Please note that all values here are machine-learned estimates of the indicated method's results, not actual calculations or measurements. Some random noise has been added.

At the ML-r2SCAN level, the solute segregation energy (energy with the dopant at its preferred interface site less that with it in the semiconductor) for an interface between PtTe2 (relaxed from COD 1537197) and Si(110) containing Zr at an interstitial site (remark: an idealized interface) is -3.1 eV.
Estimated bulk-to-interface segregation energy for Se at a site normally held by Si located at the Si(111)/YGa (relaxed from COD 2310244) boundary (remark: an idealized interface) (ML-r2SCAN): about -4.82 eV.
The best-site segregation energy (interface minus semiconductor interior) that ML-r2SCAN assigns to the Zn interstitial at the interface that SiGe(001) forms with Cr (remark: an idealized interface) is about -2.10 eV.
Going by ML-r2SCAN, the segregation energy per dopant atom for P at a site normally held by Si at the junction of Al and Si(111) (remark: an idealized interface) should be -0.81 eV.
ML-r2SCAN predicts the energy of segregation (dopant at the optimal interface site minus dopant in the semiconductor) for an extra B atom between lattice sites where ScPd3 (relaxed from COD 1523568) meets Si(001) (remark: an idealized interface) to be about -2.45 eV.
In this work, the bulk-to-interface segregation energy for the O interstitial located at the Si(111)/Sc5Si3 boundary (remark: an idealized interface) at the ML-r2SCAN level is -0.88 eV.
The entry for Sb on the Si sublattice at the Si(001) face beneath a layer of Cu2As (remark: an idealized interface) records the ML-r2SCAN dopant segregation energy (positive if the dopant prefers the semiconductor interior to every interface site) as -0.3 eV.
The ML-r2SCAN number for the segregation energy per dopant atom of C on a host lattice site at the interface of VN (rock salt) on Si(001) (remark: an idealized interface) is -0.5 eV.
With the ML-r2SCAN functional, the solute segregation energy (energy with the dopant at its preferred interface site less that with it in the semiconductor) for the N-on-Si substitution located at the Si(001)/HfZn2 (relaxed from COD 7221109) boundary (remark: an idealized interface) works out to -2.4 eV.
What does ML-r2SCAN give for the interface segregation energy (lowest-energy interface site minus semiconductor bulk site) of the Ta_i defect at the plane of contact between LaH2 and Si(111) (remark: an idealized interface)? about -0.6 eV.
With exchange and correlation described by ML-r2SCAN, the dopant segregation energy (best interface site relative to the semiconductor interior, negative if the interface is preferred) for the W interstitial where NbGe2 meets Si(110) (remark: an idealized interface) is about -2.4 eV.
Going by ML-r2SCAN, the interface segregation energy (referenced to the dopant inside the semiconductor, negative if the best interface site attracts it) for Pd at an interstitial site at the junction of PtGe2 (CaCl2 type) and Ge(111) (remark: an idealized interface) should be about -1.79 eV.
Q: What is the ML-r2SCAN interfacial segregation energy for a single Mn interstitial at the junction of Ni2Ge and Ge(110) (remark: an idealized interface)? A: about -3.2 eV.
